Approximate values from a learned model

Within ML-r²SCAN with hybrid band edges, amorphous Ti₀.₈Sm₀.₂N₁.₂₇ on a 4H-SiC substrate (remark: a learned potential made the glass; this method failed a lab check; 4f levels left out) is found to have a CBO (Ti₀.₈Sm₀.₂N₁.₂₇ relative to 4H-SiC) of -0.79 eV.
Within ML-r²SCAN with hybrid band edges, amorphous Mg₂Pr₂O₅ on a 4H-SiC substrate (remark: a learned potential made the glass; this method failed a lab check; 4f levels left out) is found to have a CBO (Mg₂Pr₂O₅ relative to 4H-SiC) of 0.03 eV.
Within ML-r²SCAN with hybrid band edges, amorphous Zr₀.₈La₀.₂O₁.₁₆N₀.₅ on a GaN substrate (remark: a learned potential made the glass; this method failed a lab check) is found to have a CBO (Zr₀.₈La₀.₂O₁.₁₆N₀.₅ relative to GaN) of 0.86 eV.
Within ML-r²SCAN with hybrid band edges, amorphous Sr0.5La0.5O1.07N0.12 on 4H-SiC (remark: a learned potential made the glass; this method failed a lab check) is found to have a CBO (Sr₀.₅La₀.₅O₁.₀₇N₀.₁₂ relative to 4H-SiC) of -0.49 eV.
Within ML-r²SCAN with hybrid band edges, amorphous B₀.₉Ga₀.₁O₁.₅ on a MoS₂ monolayer substrate (remark: a learned potential made the glass; this method failed a lab check) is found to have a CBO (B₀.₉Ga₀.₁O₁.₅ relative to MoS₂) of 3.14 eV.
Within ML-r²SCAN with hybrid band edges, amorphous Zr0.9Hf0.1B2 on InGaP2 (remark: a learned potential made the glass; this method failed a lab check) is found to have a CBO (Zr₀.₉Hf₀.₁B₂ relative to InGaP₂) of 0.85 eV.
amorphous Dy0.7Ti0.3O1.41N0.16 on GaN was studied in ML-r²SCAN with hybrid band edges (remark: a learned potential made the glass; this method failed a lab check; 4f levels left out), where its CBO (Dy₀.₇Ti₀.₃O₁.₄₁N₀.₁₆ relative to GaN) equals 1.21 eV.
amorphous Ge2Sc2O7 on InGaAs2 was studied in ML-r²SCAN with hybrid band edges (remark: a learned potential made the glass; this method failed a lab check), where its CBO (Ge₂Sc₂O₇ relative to InGaAs₂) equals 2.31 eV.
Within ML-r²SCAN with hybrid band edges, amorphous P0.7Hf0.3O2.35 on GaN (remark: a learned potential made the glass; this method failed a lab check) is found to have a CBO (P₀.₇Hf₀.₃O₂.₃₅ relative to GaN) of 4.11 eV.
amorphous La₀.₈B₀.₂O₁.₅ on a Si₃Ge substrate was studied in ML-r²SCAN with hybrid band edges (remark: a learned potential made the glass; this method failed a lab check), where its CBO (La₀.₈B₀.₂O₁.₅ relative to Si₃Ge) equals 2.33 eV.
Within ML-r²SCAN with hybrid band edges, amorphous Nb0.9Dy0.1O2.4 on GaN (remark: a learned potential made the glass; this method failed a lab check; 4f levels left out) is found to have a CBO (Nb₀.₉Dy₀.₁O₂.₄ relative to GaN) of 0.85 eV.
Within ML-r²SCAN with hybrid band edges, amorphous B₂Si₂O₇ on a 4H-SiC substrate (remark: a learned potential made the glass; this method failed a lab check) is found to have a CBO (B₂Si₂O₇ relative to 4H-SiC) of 3.59 eV.
Within ML-r²SCAN with hybrid band edges, amorphous Ta₀.₆La₀.₄O₁.₈N₀.₂ on a GaN substrate (remark: a learned potential made the glass; this method failed a lab check) is found to have a CBO (Ta₀.₆La₀.₄O₁.₈N₀.₂ relative to GaN) of 1.43 eV.
Within ML-r²SCAN with hybrid band edges, amorphous Ta₀.₈Si₀.₂O₂.₀₆N₀.₂₃ on a WSe₂ monolayer substrate (remark: a learned potential made the glass; this method failed a lab check) is found to have a CBO (Ta₀.₈Si₀.₂O₂.₀₆N₀.₂₃ relative to WSe₂) of 0.22 eV.
amorphous BN₀.₇₈O₀.₃₃ on a GaN substrate was studied in ML-r²SCAN with hybrid band edges (remark: a learned potential made the glass; this method failed a lab check), where its CBO (B₁O₀.₃₃N₀.₇₈ relative to GaN) equals 3.47 eV.
amorphous Zr₂Sc₂O₇ on a GaN substrate was studied in ML-r²SCAN with hybrid band edges (remark: a learned potential made the glass; this method failed a lab check), where its CBO (Zr₂Sc₂O₇ relative to GaN) equals 1.51 eV.
amorphous Ga0.8Nd0.2O1.5 on GaN was studied in ML-r²SCAN with hybrid band edges (remark: a learned potential made the glass; this method failed a lab check; 4f levels left out), where its CBO (Ga₀.₈Nd₀.₂O₁.₅ relative to GaN) equals 0.71 eV.
amorphous Ta₀.₇N₀.₃O₂.₂ on a GaAs substrate was studied in ML-r²SCAN with hybrid band edges (remark: a learned potential made the glass; this method failed a lab check), where its CBO (Ta₀.₇N₀.₃O₂.₂ relative to GaAs) equals 0.94 eV.
amorphous Ca₂Nb₂O₇ on a GaN substrate was studied in ML-r²SCAN with hybrid band edges (remark: a learned potential made the glass; this method failed a lab check), where its CBO (Ca₂Nb₂O₇ relative to GaN) equals 1.39 eV.
Within ML-r²SCAN with hybrid band edges, amorphous Ga2Si2O7 on monolayer MoS2 (remark: a learned potential made the glass; this method failed a lab check) is found to have a CBO (Ga₂Si₂O₇ relative to MoS₂) of 1.26 eV.
amorphous Y0.7Ti0.3O1.65 on Ga2AsSb was studied in ML-r²SCAN with hybrid band edges (remark: a learned potential made the glass; this method failed a lab check), where its CBO (Y₀.₇Ti₀.₃O₁.₆₅ relative to Ga₂AsSb) equals 2.09 eV.
Within ML-r²SCAN with hybrid band edges, amorphous Sn₀.₅Sm₀.₅S₁.₂₇N₀.₃₂ on a GaN substrate (remark: a learned potential made the glass; this method failed a lab check; 4f levels left out) is found to have a CBO (Sn₀.₅Sm₀.₅S₁.₂₇N₀.₃₂ relative to GaN) of 0.52 eV.
Within ML-r²SCAN with hybrid band edges, amorphous Ga₀.₉Be₀.₁O₁.₀₅N₀.₂₆ on a GaN substrate (remark: a learned potential made the glass; this method failed a lab check) is found to have a CBO (Ga₀.₉Be₀.₁O₁.₀₅N₀.₂₆ relative to GaN) of 0.34 eV.
amorphous La₀.₉Y₀.₁O₁.₅ on a GaN substrate was studied in ML-r²SCAN with hybrid band edges (remark: a learned potential made the glass; this method failed a lab check), where its CBO (La₀.₉Y₀.₁O₁.₅ relative to GaN) equals 1.67 eV.
amorphous Si0.8Zn0.2O1.8 on Ge7Sn was studied in ML-r²SCAN with hybrid band edges (remark: a learned potential made the glass; this method failed a lab check), where its CBO (Si₀.₈Zn₀.₂O₁.₈ relative to Ge₇Sn) equals 3.70 eV.
amorphous Si₀.₉Dy₀.₁O₁.₁₆N₀.₅ on a GaN substrate was studied in ML-r²SCAN with hybrid band edges (remark: a learned potential made the glass; this method failed a lab check; 4f levels left out), where its CBO (Si₀.₉Dy₀.₁O₁.₁₆N₀.₅ relative to GaN) equals 3.15 eV.
Within ML-r²SCAN with hybrid band edges, amorphous Hf₀.₇P₀.₃O₂.₁₅ on a 4H-SiC substrate (remark: a learned potential made the glass; this method failed a lab check) is found to have a CBO (Hf₀.₇P₀.₃O₂.₁₅ relative to 4H-SiC) of 1.81 eV.
amorphous Sc0.7La0.3O1.5 on 4H-SiC was studied in ML-r²SCAN with hybrid band edges (remark: a learned potential made the glass; this method failed a lab check), where its CBO (Sc₀.₇La₀.₃O₁.₅ relative to 4H-SiC) equals 0.43 eV.
amorphous Hf₀.₉Si₀.₁O₁.₂₂N₀.₅₂ on a 4H-SiC substrate was studied in ML-r²SCAN with hybrid band edges (remark: a learned potential made the glass; this method failed a lab check), where its CBO (Hf₀.₉Si₀.₁O₁.₂₂N₀.₅₂ relative to 4H-SiC) equals 0.39 eV.
amorphous Mg₀.₃Sr₀.₇S on a GaN substrate was studied in ML-r²SCAN with hybrid band edges (remark: a learned potential made the glass; this method failed a lab check), where its CBO (Sr₀.₇Mg₀.₃S₁ relative to GaN) equals 1.16 eV.
Within ML-r²SCAN with hybrid band edges, amorphous ErGaO₃ on a MoS₂ monolayer substrate (remark: a learned potential made the glass; this method failed a lab check; 4f levels left out) is found to have a CBO (ErGaO₃ relative to MoS₂) of 2.04 eV.
amorphous La₀.₇Sr₀.₃O₁.₃₅ on a 4H-SiC substrate was studied in ML-r²SCAN with hybrid band edges (remark: a learned potential made the glass; this method failed a lab check), where its CBO (La₀.₇Sr₀.₃O₁.₃₅ relative to 4H-SiC) equals -0.24 eV.